Rough figures, taken from calculations and perturbed at random

We ran approximate HSE06 on a P–C defect pair (P_{Si}–C_{i}) in 4H-SiC and found that its pair binding energy ((P_{Si}-C_{i})[-] from P_{Si}[+] + C_{i}[2-], positive = bound) is 1.89 eV. We ran approximate HSE06 on a C–Ge defect pair (C_{Al}–Ge_{Al}) in alpha-Al2O3 (remark: C_Al–Ge_Al(-3) has rearranged away from the named sites; the host may rearrange around C_Al–Ge_Al(-3); the host may rearrange around C_Al(-2)) and found that its pair binding energy ((C_{Al}-Ge_{Al})[3-] from C_{Al}[2-] + Ge_{Al}[-], positive = bound) is 1.78 eV. We ran approximate HSE06 on N on O's site next to Si on Hf's site in monoclinic HfO2 (P21/c) (remark: some electrons of N_O–Si_Hf(-2) may be the host's own; some electrons of N_O–Si_Hf(-3) may be the host's own) and found that its E(2-/3-) - E_VBM is 5.34 eV. When N on O's site next to Y on Hf's site in HfZrO4 (Pc) (an ordered alloy) is calculated with approximate HSE06, the pair binding energy ((N_{O}-Y_{Hf})[2+] from N_{O}[3+] + Y_{Hf}[-], positive = bound) is 0.74 eV. We ran approximate HSE06 on a Mg–K defect pair (Mg_{Si}–K_{i}) in low quartz (SiO2) and found that its pair binding energy ((Mg_{Si}-K_{i})[-] from Mg_{Si}[2-] + K_{i}[+], positive = bound) is 2.42 eV. When a Ge–Sn defect pair (Ge_{Ga}–Sn_{Ga}) in GaN is calculated with approximate HSE06 (remark: at or just beyond a band edge in HSE06), the E(2+/0) - E_VBM is 4.02 eV.